Neither calculated nor measured, every value below is a machine-learned model's estimate of what the named method would find. Some random noise has been added.

The value we adopt for the ML-r2SCAN relaxed interfacial work of separation of a layer of Sn(100) on a substrate of matlockite-type LaOBr(001) with Cl at 0.58 monolayer coverage sandwiched between them (remark: not checked against measurements) is about 0.0 J/m².
This section concerns a film of Pt(001) on PtCoO2(11-20) (delafossite structure) with 5.8 Ti atoms per square nanometre at the interface (remark: this method has passed no lab check, and failed one on pairs that react), whose film-substrate work of separation (including relaxation, with the impurity remaining on the surface where it is more stable) in ML-r2SCAN+rVV10 is 3.3 J/m2.
With the ML-r2SCAN+rVV10 functional, the work of separation after relaxation for a film of Ga(010) on SiC(11-20) (4H structure) with B at 0.38 monolayer coverage at the interface (remark: this method failed its lab check) works out to 2.77 J/m2.
For the dopant-decorated vacancy BeC3V in Si, the overall cluster binding energy (all species neutral, positive when more stable than the fully separated parts) at the ML-HSE06 level of theory is about 3.0 eV.
Applied to Co(0001) in contact with SiO2(0001) (quartz structure) across an interface containing H at a coverage of 0.62 ML (remark: not checked against measurements), ML-r2SCAN gives the impurity-modified work of separation as 0.1 J/m².
In the case of the In(101)/β-gallia-type Al2O3(100) boundary decorated with O at 7.7 atoms per nm² (remark: this method failed a lab check: a work of adhesion's change between two substrates), the interfacial work of separation (both surfaces relaxed, impurity retained by the one that binds it more strongly) from ML-r2SCAN+rVV10 is 0.6 J/m2.
Going by ML-HSE06, the defect binding energy (pair and separate parts all uncharged, positive means bound) for a defect pair in litharge-type SnO with Ag on the Sn sublattice next to the Zn_i defect should be 1.9 eV.
System: an extra F atom between lattice sites located at the Ge(110)/Ta boundary (remark: an idealized interface); functional: ML-r2SCAN; interfacial segregation energy (energy at the preferred interface site, taking the semiconductor interior as zero): about -1.5 eV.
For reference, the ML-HSE06 neutral complex binding energy for the nearest-neighbour configuration of one B atom in an interstitial position and substitutional Ca on the Si site in SiGe is 3.0 eV.
For reference, the ML-r2SCAN segregation energy (best interface site versus semiconductor bulk, negative values favour pile-up) for a single Fe interstitial at the junction of Ta2C (relaxed from COD 8101059) and Si(001) (remark: an idealized interface) is -3.0 eV.
The ML-HSE06 prediction for the pair stabilization energy (energy saved by combining two neutral defects into a neutral complex) of the W interstitial in the first coordination shell of Zn occupying one Si site in SiGe, ordered as zinc blende (the real alloy is random) is about 1.5 eV.
Using ML-HSE06, we find that the pair binding energy for litharge-type SnO with an interstitial Ti atom sitting right next to a single Sb atom replacing O (remark: all defects neutral) is 0.4 eV.
With ML-HSE06, the pairing energy (isolated neutral defects minus neutral pair, positive if bound) for the nearest-neighbour pair of substitutional Te on the O site and Ca at a site normally held by In in In2O3 is 1.7 eV.
ML-HSE06 incremental binding energy (separate cluster and interstitial minus the combined complex, all neutral) for interstitial Hf added to the C4V cluster in germanium: about 6.4 eV.
[ML-r2SCAN+rVV10] The interfacial work of separation (both surfaces relaxed, impurity retained by the one that binds it more strongly) for the Mg(0001)/B-ended aluminium diboride-type MgB2(0001) interface with 1 ML of Cl (remark: this method has passed no lab check, and failed one on pairs that react) is 2.6 J/m2.
ML-HSE06 | Ru substituting for Ge directly beside the Y_Ge substitutional defect in SiGe (F-43m) | neutral-state binding energy | about 1.04 eV
The ML-HSE06 data give the neutral-pair binding energy for an interstitial Co atom as a nearest neighbour of Ca occupying one Si site in SiGe (F-43m) as 1.65 eV.
